Surrogate-model predictions

hexagonal AuSn(0001) on a cubic TbHg(110) substrate | ML-predicted r2SCAN+rVV10 | work of separation 2.42 J/m²
I4/mmm Pt2Si(101) on Pm-3m ThTe(110) | ML-predicted r2SCAN+rVV10 | work of separation 2.57 J/m²
P4/mmm MnPt(101) on R-3m RbLaS2(10-14) | ML-predicted r2SCAN+rVV10 (remark: this method failed a lab check: work of separation) | work of separation 1.09 J/m²
cubic Ca(100) on a monoclinic SrAl₄O₇(110) substrate | ML-predicted r2SCAN+rVV10 (remark: this method failed a lab check: work of separation) | work of separation 1.74 J/m²